- BaBi2SnS6 in R3: ML-r2SCAN+rVV10 valence-band hole effective mass 0.91 mₑ
- C14H10N2NiO4Se4 in P-1: ML-r2SCAN+rVV10 valence-band hole effective mass 5.6 mₑ
- Cs2HfS4Zn in Fddd: ML-r²SCAN valence-band hole effective mass 2.27 mₑ
- AgCrMnO4 in Imma: ML-r2SCAN+U valence-band hole effective mass 2.73 mₑ
- Ca3Mg4Se2Te8 in C2/c: ML-r2SCAN+rVV10 valence-band hole effective mass 0.77 mₑ
- CdO2Zn in Cm: ML-r²SCAN valence-band hole effective mass 1.49 mₑ
- C5H4NaNO3S in P-1: ML-r2SCAN+rVV10 valence-band hole effective mass 9.5 mₑ
- C7H8ScBr3Te in P21/c: ML-r2SCAN+rVV10 valence-band hole effective mass 3.8 mₑ
- Cs2F6MnNa in R-3m: ML-r2SCAN+U valence-band hole effective mass 17.6 mₑ
- Br6K2Te in Fm-3m: ML-r2SCAN+rVV10 valence-band hole effective mass 1.40 mₑ
- Cl3InO9 in P213: ML-r²SCAN valence-band hole effective mass 23.1 mₑ
- Ag3Hg4K4NaS6Te2 in Pmm2: ML-r2SCAN+rVV10 valence-band hole effective mass 0.63 mₑ
- I6MgTh in R-3: ML-r2SCAN+rVV10 valence-band hole effective mass 1.58 mₑ
- SrCrAsO6 in P312: ML-r2SCAN+U valence-band hole effective mass 4.7 mₑ
- CeCrF7 in P21/c: ML-r2SCAN+U valence-band hole effective mass 23.8 mₑ
- As4S15Si2Te3 in Pnnm: ML-r2SCAN+rVV10, without spin-orbit coupling, averaged at 300 K, over all directions mean hole effective mass mh* 1.60 mₑ